monoclinic Mg₇Sn₅ (No. 12), (001) surface plane; ML-DFT-r2SCAN; E_surf 0.47 J m-2
trigonal CdV₂O₆ (No. 162), (101̄2) surface plane; ML-r2SCAN+rVV10; E_surf 0.72 J m-2
amorphous La61Si22Zr17 oxide; ML-DFT-r2SCAN (remark: a learned potential made the glass); total dielectric constant (electronic + ionic) 20.5
melt-quenched amorphous Ge₁₄Si₅₅Te₃₁; ML-r2SCAN+rVV10 (remark: a learned potential made the glass); mass density ρm 4.05 g cm⁻³
tetragonal Ba₄Sr₃Au (No. 123); ML-DFT-r2SCAN; plasma frequency 2.05 eV
tetragonal Co₃Ge (No. 123); ML-DFT-r2SCAN; plasma frequency 5.58 eV
CsLiTe (P4/nmm), Cl on Te's site; ML-r2SCAN+rVV10 with HSE06 band edges (remark: further charges may be stable); donor level (0/+) above Ev 2.72 eV
R3̄m CuAlO₂ (011̄2)/Pmc2₁ InGaN₂ (100) [wurtzite (11-20)]; ML-r2SCAN+rVV10 (remark: this method failed a lab check); work of separation 1.39 J m-2
hexagonal Hf₅In₃P (No. 193); ML-DFT-r2SCAN; estimated bandgap energy 0.00 eV
Al₀.₉₃₇₅In₀.₀₆₂₅As/In₀.₄₃₇₅Al₀.₃₇₅Ga₀.₁₈₇₅P interface, (001) orientation, at the in-plane lattice constant of In₀.₁₂₅Ga₀.₈₇₅As; ML-HSE06 with spin–orbit coupling (remark: this method failed a lab check); conduction band step from In₀.₀₆₂₅Al₀.₉₃₇₅As to In₀.₄₃₇₅Al₀.₃₇₅Ga₀.₁₈₇₅P -0.03 eV
Cr6Re8As3Ir2C5 (Cm); ML-DFT-r2SCAN; G 133 GPa
monoclinic BaCaPdO₃ (No. 12); ML-DFT-r2SCAN; electron effective mass 0.48 m_e